Machine-learning estimates, not calculations

1. SiC (F-43m), Mg_Si with a neighbouring V_Si in the -4 charge state, 3C: estimated HSE06 rate-limiting migration barrier 4.06 eV
2. polar orthorhombic HfO2, La substituting for Hf directly beside substitutional Nb on the Hf site: surrogate HSE06 binding energy of the complex formed via La_Hf(-1) + Nb_Hf(-2) → La_Hf–Nb_Hf(-3) 0.08 eV